Predictions of a model fitted to DFT for real and hypothetical materials (not calculations)

Task: estimate the ML-r²SCAN+U result for molybdenum trioxide (MoO3) [I-43m].
Answer: F_vib including zero-point energy at 200 K 63.8 meV/atom

Q: What does ML-r²SCAN+rVV10 give for trigonal Ti6O (0001) deposited on orthorhombic OsP2 (010), lattice match 2?
A: The interfacial dipole shift is -0.39 eV.

Task: estimate the ML-r2SCAN result for Pt9Al2Te [P4/mmm].
Answer: interband part of Im ε(ω) at a photon energy of 3 eV 19.9

Q: What does ML-r2SCAN give for Y3Sc2V6BiS24 [P-1] (at 300 K)?
A: The lattice thermal conductivity at a grain size of 100 nm is 0.83 W m-1 K-1.

Task: estimate the ML-r2SCAN result for CoP3 [Cmmm].
Answer: largest site-resolved magnetic moment 0.46 μB

Task: estimate the ML-r²SCAN+rVV10 shifted to the HSE06 gap result for Se18H24CuV2O12 [P-1].
Answer: direct absorption edge (α = 10 μm⁻¹) 3.73 eV

Task: estimate the ML-r2SCAN result for Y9CuRu6Au2 [P4/mmm].
Answer: resistivity × MFP, worst axis 16.9 ×10⁻¹⁶ Ω m²

Q: What does ML-r2SCAN give for Zr6Ga7Mo3N17 [I4mm]?
A: The interband part of Im ε(ω) at a photon energy of 1 eV is 12.0.

Q: What does ML-DD-r²SCANH with spin-orbit coupling give for sodium bromide (NaBr) [P63mc]?
A: The excess of the smallest direct bandgap over the fundamental bandgap at the DD-r2SCANH level is 0.000 eV.

Task: estimate the ML-r²SCAN+rVV10 result for Cs2CeIr3I12Cl3 [P21].
Answer: ΔE(VB1–VB2) 0.023 eV

Q: What does ML-r²SCAN with HSE06 band edges give for P on Ba's site in CsBaMg3P7 [Pnma] (in the growth that favours it most) (remark: further charges may be stable)?
A: The formation energy in the +2 charge state with the Fermi level at the valence band maximum is 1.56 eV.

Q: What does ML-r2SCAN give for KErP2O7 [P21/c]?
A: The F_vib including zero-point energy at 298 K is 55 meV/atom.